monoclinic Co2PdPt2 in C2/m by ML-r2SCAN → reflectance R(λ_dip) 62.4 %
Sc4Ni2RhAu in R-3m by ML-r2SCAN → dielectric loss factor ε″ at 633 nm wavelength 8.2
Sr4Li2Ge4Pd6O15 in C2/m by ML-r2SCANh → net magnetic moment μ 0.000 μB per atom
Ta2AlC(0001) [P63/mmc]/BaS(100) [Fm-3m] by ML-r2SCAN+rVV10 with HSE06 band edges (remark: this method failed a lab check) → hole injection barrier 2.97 eV
tetragonal ThRh4P3 in P4/mmm by ML-r2SCAN → dielectric loss factor ε″ at 633 nm wavelength 19.6
trigonal ZrMo2O8 in P-3m1 by ML-r2SCAN+rVV10 → predicted minimum direct band gap with spin-orbit coupling 3.62 eV
Ni8Ga2B in Immm by ML-r2SCAN → Poisson's ratio σ 0.341
trigonal La2RhAgIn6 in P-3m1 by ML-r2SCAN → N(EF) 0.504 per eV per atom